Crystal	Space group	Case	Theory	Energy to exchange two nearby atoms [eV]
orthorhombic Ca3Pd4Y4	Immm, #71	yttrium–palladium anti-site defect pair, charge: 0	ML-r2SCAN meta-GGA	1.86
ScPdPtGa	F-43m	Pd and Pt on each other's sites, charge: 0	ML-r2SCAN meta-GGA	0.09
Ti6PdTe3	P21/m	Te and Pd on each other's sites, charge: 0	ML-r2SCAN meta-GGA	1.35
triclinic In4Ge3O12	P1, #1	indium–germanium anti-site defect pair, charge: 0	ML-r2SCAN meta-GGA	1.37
tetragonal Hf3Si	P4_2/n, #86	silicon–hafnium anti-site defect pair, charge: 0	ML-r2SCAN meta-GGA	3.59
orthorhombic NiCoGeO4	Imma, #74	nickel–cobalt anti-site defect pair, charge: 0	ML-r2SCAN+rVV10	0.30
monoclinic Ba6PtAs2N	P2_1/c, #14	barium–platinum anti-site defect pair, charge: 0	ML-r2SCAN meta-GGA	3.31
monoclinic CuHg2F8	C2/m, #12	copper–fluorine anti-site defect pair, charge: 0	ML-r2SCAN meta-GGA	2.12
monoclinic NiTh2S4	P2_1, #4	nickel–sulfur anti-site defect pair, charge: 0	ML-r2SCAN+rVV10	3.62
rhombohedral Rb12NpO7	R-3, #148	neptunium–rubidium anti-site defect pair, charge: 0	ML-r2SCAN meta-GGA	3.34
HfNiGa2	Cmcm	Ga and Ni on each other's sites, charge: 0	ML-r2SCAN meta-GGA	1.24
monoclinic indium orthotantalate	P2/c, #13	indium–tantalum anti-site defect pair, charge: 0	ML-r2SCAN meta-GGA	1.47
monoclinic Tl2InTaS5	C2/m, #12	tantalum–thallium anti-site defect pair, charge: 0	ML-r2SCAN+rVV10	2.87
orthorhombic Ba2SnS4	Pna2_1, #33	tin–barium anti-site defect pair, charge: 0	ML-r2SCAN+rVV10	2.68
tetragonal U2RuRh3Si4	P-4m2, #115	rhodium–ruthenium anti-site defect pair, charge: 0	ML-r2SCAN meta-GGA	-0.13
Sr5Sb2O2	P4/mmm	Sb and Sr on each other's sites, charge: 0	ML-r2SCAN+rVV10	7.04